# Surrogate-model predictions

amorphous Sb95Mg5 oxynitride with 21% N by ML-DFT (r2SCAN) (remark: a learned potential made the glass) => estimated gap with tail states 2.11 eV
a-Al21.9Sc8Si5.6Sr4.4O60.2 by ML-DFT (r2SCAN) (remark: a learned potential made the glass) => estimated gap with tail states 4.29 eV
a-SiSbSeS (atomic ratio Si:Sb:Se:S = 14:12:49:25) by ML-hybrid DFT (HSE06) (remark: a learned potential made the glass) => estimated gap without tail states 2.33 eV
a-Si–Mg–O–N (25.5 at.% Si, 15.6 at.% Mg, 43.6 at.% O and 15.3 at.% N) by ML-hybrid DFT (HSE06) (remark: a learned potential made the glass) => estimated gap with tail states 4.38 eV
a-Si17.3Ti12.9La3.7O66 by ML-hybrid DFT (HSE06) (remark: a learned potential made the glass) => estimated gap with tail states 4.58 eV
a-AsSbS (atomic ratio As:Sb:S = 53:16:31) by ML-r2SCAN+D3 (remark: a learned potential made the glass) => estimated gap without tail states 1.45 eV
amorphous Mg65Si29Ti6 oxynitride with 10% N by ML-DFT (r2SCAN) (remark: a learned potential made the glass) => estimated gap with tail states 3.13 eV
a-GePSeS (atomic ratio Ge:P:Se:S = 20:7:19:54) by ML-hybrid DFT (HSE06) (remark: a learned potential made the glass) => estimated gap without tail states 2.89 eV
amorphous As45Sb11Se40S4 by ML-hybrid DFT (HSE06) (remark: a learned potential made the glass) => estimated gap without tail states 1.96 eV
a-GeAsTeS (atomic ratio Ge:As:Te:S = 15:32:40:13) by ML-r2SCAN+D3 (remark: a learned potential made the glass) => estimated gap without tail states 1.16 eV
amorphous As82Y18 oxide by ML-DFT (r2SCAN) (remark: a learned potential made the glass) => estimated gap with tail states 3.44 eV
a-Si25.1Mg12.4O62.5 by ML-hybrid DFT (HSE06) (remark: a learned potential made the glass) => estimated gap with tail states 5.51 eV
amorphous Si51La49 oxide by ML-DFT (r2SCAN) (remark: a learned potential made the glass) => estimated gap with tail states 4.54 eV
a-In36.2Ta2.7O61.1 by ML-hybrid DFT (HSE06) (remark: a learned potential made the glass) => estimated gap with tail states 3.34 eV
amorphous Si82Y18 oxynitride with 34% N by ML-hybrid DFT (HSE06) (remark: a learned potential made the glass) => estimated gap with tail states 4.56 eV
a-GeTeSeS (atomic ratio Ge:Te:Se:S = 14:49:21:16) by ML-r2SCAN+D3 (remark: a learned potential made the glass) => estimated gap without tail states 1.19 eV